K3Nb5S14 / ML-estimated energy gap / 1.41 eV
SrHgGeS<sub>4</sub> / ML-estimated energy gap / 3.08 eV